Rough figures, taken from calculations and perturbed at random

rhombohedral TaLiO3 (R3c), diffusion of interstitial vanadium, charge state +2, unpaired electrons: 3 by approximate r2SCAN => migration barrier in all three dimensions 2.36 eV
Si2N2O (Cmc2_1), P–P defect pair (P_Si–P_Si) by approximate HSE06 (remark: some electrons of P_Si–P_Si(-4) may be the host's own; P_Si–P_Si(-4) may not be converged; some electrons of P_Si(-3) may be the host's own) => Eb for (P_Si–P_Si)[4−] formed from P_Si[3−] + P_Si[1−] (positive if bound) -0.18 eV
monoclinic HfO2, C–F defect pair (C_O–F_O) by approximate HSE06 => (2+/1−) transition level above the valence band 3.14 eV
diamond-cubic Ge (Fd-3m), As–O defect pair (As_Ge–O_i) by approximate HSE06 => Eb for (As_Ge–O_i)[1+] formed from As_Ge[1+] + O_i[0] (positive if bound) 0.15 eV
bixbyite In2O3 (Ia-3), Hf on In's site next to W on In's site by approximate HSE06 (remark: Hf_In–W_In(+4) may not be converged) => Eb for Fermi level at the host's own trapped hole's level (positive if bound) -0.78 eV
cubic InP (F-43m), S–Zn defect pair (S_P–Zn_In) by approximate HSE06 => Eb for neutral pair from neutral constituents (positive if bound) 2.05 eV
4H-SiC (P63mc), O on C's site next to a vacancy of Si by approximate HSE06 => (1−/2−) double acceptor level above the valence band 2.54 eV
wurtzite AlN, Mg–vacancy defect pair (Mg_Al–V_N) by approximate HSE06 => Eb for (Mg_Al–V_N)[2−] formed from Mg_Al[1−] + V_N[1−] (positive if bound) -0.02 eV
CuAu-I ordered InGaAs2 (P-4m2), Si on In's site next to interstitial H, an ordered alloy by approximate HSE06 => (2+/0) transition level above the valence band 0.02 eV
alpha-Al2O3 (R-3c), N on O's site next to Zn on Al's site by approximate HSE06 => Eb for (N_O–Zn_Al)[1−] formed from N_O[0] + Zn_Al[1−] (positive if bound) -0.07 eV
α-quartz SiO2 (P3_221), diffusion of interstitial Al, charge state +3 by approximate r2SCAN => Em along [0 0 1] 0.25 eV
BN (F-43m), C–S defect pair (C_N–S_N) by approximate HSE06 => (1+/0) donor level above the valence band 0.5 eV
wurtzite GaN, C substitutional on Ga by approximate HSE06 => (2+/1+) double donor level above the valence band 0.26 eV
zinc-blende GaSb (F-43m), diffusion of interstitial In, charge state +1 by approximate HSE06 => migration barrier in all three dimensions 1.74 eV
hexagonal La2O3, Si–vacancy defect pair (Si_La–V_O) by approximate HSE06 (remark: the host may rearrange around Si_La–v_O(-3)) => Eb for (Si_La–V_O)[3−] formed from Si_La[1−] + V_O[2−] (positive if bound) 1.05 eV
monoclinic ZrO2, Ga–Si defect pair (Ga_Zr–Si_Zr) by approximate HSE06 (remark: some electrons of Ga_Zr–Si_Zr(-3) may be the host's own; the host may rearrange around Ga_Zr–Si_Zr(-3)) => (1−/3−) transition level above the valence band 5.06 eV
beta-Ga2O3 (C2/m), Ca on Ga's site next to Hf on Ga's site by approximate HSE06 => Eb for EF = Ev + Eg/2 (positive if bound) 0.8 eV
ZnTe (F-43m), Li migration by the interstitial mechanism, zinc-blende, charge +1 by approximate HSE06 => migration barrier in all three dimensions 0.21 eV
wurtzite ZnO, F–S defect pair (F_O–S_O) by approximate HSE06 => Eb for neutral pair from neutral constituents (positive if bound) -0.04 eV
InGaZnO4 (P2/m), Sn on Ga's site next to a vacancy of In, an ordered alloy by approximate HSE06 (remark: Sn_Ga–v_In(+2) can rearrange into a lower defect; the host may rearrange around Sn_Ga–v_In(+2); a lower state of Sn_Ga–v_In(+2) may be missing; Sn_Ga–v_In can rearrange into a lower defect; the host may rearrange around v_In(0)) => Eb for (Sn_Ga–V_In)[2+] formed from Sn_Ga[1+] + V_In[0] + h⁺ (positive if bound) 0.93 eV
tetragonal SnO, Ga–vacancy defect pair (Ga_Sn–V_O) by approximate HSE06 => Eb for (Ga_Sn–V_O)[1−] formed from Ga_Sn[1−] + V_O[0] (positive if bound) 0.17 eV
tetragonal TiSrO3 (I4/mcm), La–vacancy defect pair (La_Sr–V_Sr) by approximate HSE06 (remark: sensitive to the host's soft mode; the perfect host can distort, which the reference lacks) => Eb for n-type limit, EF = Ec (positive if bound) -0.02 eV
C (Fd-3m), As–As defect pair (As_C–As_C) by approximate HSE06 (remark: As_C–As_C(-1) has rearranged away from the named sites; the host may rearrange around As_C–As_C(-1); As_C–As_C(-1) may not be converged) => Eb for n-type limit, EF = Ec (positive if bound) 2.47 eV
zinc-blende GaAs, N–Si defect pair (N_As–Si_Ga) by approximate HSE06 => (1+/1−) transition level above the valence band 1.35 eV